Bi2Mo2O7 in Pnnm, Bi–Mo exchange defect, charge: 0 by ML-r²SCAN+U => energy to exchange two nearby atoms 2.7 eV
Sc6RuTe2 in P-62m, (20-21) surface by ML-r2SCAN => work function 3.2 eV
LiInHfBr6 in P-31c by ML-r²SCAN+rVV10 => formation energy -1.4 eV per atom
La2N2Te in C2/c by ML-r2SCAN => mean electron effective mass 0.6 electron masses